Learned estimates of DFT results

With ML-r²SCAN+rVV10 with HSE06 band edges, we obtain for Cmcm V2B3(111) on P63mc GaN(0001)A, fit 3 (remark: this method failed a lab check) an electron barrier of 1.15 eV.

With ML-r²SCAN+rVV10 with HSE06 band edges, we obtain for Ni$_{3}$Sn$_{4}$(100) [C2/m]/SiC$_{2}$N$_{4}$(111) [Pn$\bar{3}$m] (remark: this method failed a lab check) an electron barrier of 3.03 eV.

With ML-r²SCAN+rVV10 with HSE06 band edges, we obtain for thorium monophosphide (100) [Fm$\bar{3}$m]/lithium antimonide (100) [Fm$\bar{3}$m] (remark: this method failed a lab check) an electron barrier of 0.62 eV.

Calculations on nickel disilicide (110) [Fm$\bar{3}$m]/yttrium oxyfluoride (0001) [R$\bar{3}$m] with ML-r²SCAN+rVV10 with HSE06 band edges (remark: this method failed a lab check) yield an electron barrier of 2.95 eV.